# Values estimated by a neural network (not calculations)

Calculations on a Rh(111)/CdF2(111) stack with ML-r2SCAN+rVV10 with HSE06 band edges yield an electron barrier of 0.84 eV.

Calculations on a CuPd(110)/bixbyite-type In2O3(110) stack with ML-r2SCAN+rVV10 with HSE06 band edges yield an electron barrier of 0.21 eV.

With ML-r2SCAN+rVV10 with HSE06 band edges, we obtain for a Pt(001)/Li3PO4(010) stack an electron barrier of 4.92 eV.

Calculations on a W(110)/CaTiO3(001) stack with ML-r2SCAN+rVV10 with HSE06 band edges yield an electron barrier of 0.06 eV.

With ML-r2SCAN+rVV10 with HSE06 band edges, we obtain for Nb(110) on CdF2(111) (fluorite structure) an electron barrier of 0.17 eV.

Calculations on a Sn(100)/MgAl2O4(001) stack with ML-r2SCAN+rVV10 with HSE06 band edges yield an electron barrier of 3.40 eV.

Calculations on a Rh(111)/YTaO4(−111) stack with ML-r2SCAN+rVV10 with HSE06 band edges yield an electron barrier of 2.27 eV.

With ML-r2SCAN+rVV10 with HSE06 band edges, we obtain for a Pt3Sn(111)/ThO2(110) stack an electron barrier of 3.74 eV.